Machine-learning estimates, not calculations

formula; theory; remark; work of separation [J/m²]
yttrium diboride (101̄1) on top of lead iodide (0001); surrogate r2SCAN+rVV10; this method failed a lab check: work of separation; 0.58
diyttrium carbide (101̄4) on top of tantalum digermanide (101̄1); surrogate r2SCAN+rVV10; -; 2.84
Fd-3m TiW(111) [bcc (111)] on Ibam Ti6Ge5(011); surrogate r2SCAN+rVV10; -; 3.6
YCu₅(0001) on top of gallium antimonide (100); surrogate r2SCAN+rVV10; this method failed a lab check: work of separation; 2.03
LaCuO₃(112̄0) on top of iron platinum (100); surrogate r2SCAN+rVV10; -; 3.52
Pt₃Ge(211) on top of rhombohedral molybdenum disulfide (0001); surrogate r2SCAN+rVV10; this method failed a lab check: work of separation; 0.99
Nb₃S₄(112̄0) on top of thulium nitride (100); surrogate r2SCAN+rVV10; this method failed a lab check: work of separation; 1.1
BaMg₂Sb₂(0001) on top of cubic hafnium oxide (111); surrogate r2SCAN+rVV10; -; 0.77
zirconium monogermanide (110) on top of Pb₂OClF(010); surrogate r2SCAN+rVV10; this method failed a lab check: work of separation; 0.78
rhenium(0001) on top of nickel subsulfide (101̄1); surrogate r2SCAN+rVV10; -; 2.92
rhodium(111) on top of rhenium trioxide (110); surrogate r2SCAN+rVV10; this method has passed no lab check, and failed one on pairs that react; 0.88
BaMoO₃(100) on top of ThRh₃(110); surrogate r2SCAN+rVV10; -; 2.52